Estimates, from a fitted model

# ML-estimated bandgap [electronvolts]; ML-estimated atomic volume [Å³]
CsInI2, 2.66, 45.2
K2SiTeO6, 4.30, 13.64
Cu3As4H8N2Cl4O12, 2.74, 12.53
Mn0.1Co0.9Rh2O4, 1.92, 10.97
BeCr2S4, 1.53, 16.41
Lu0.6Pr0.4VO4, 3.45, 13.70
Rb2Ba3Zn9Ge6O25, 3.99, 15.06
CuGa0.67In0.33Se2, 1.37, 22.6
Cs9Mg6Si1.6C6.4O24F5, 6.68, 16.02
Na6AsWS17, 2.15, 23.4
Ho2O2(PO4), 6.88, 11.87
InP0.93Sb0.07, 1.19, 25.9
Ba3.9Sr0.1Zr3S10, 1.38, 25.9
Ge0.19Sn0.81Se, 0.89, 26.2
Er3B4.95Sc0.05O12, 6.63, 9.86
In3AsP2, 1.06, 26.2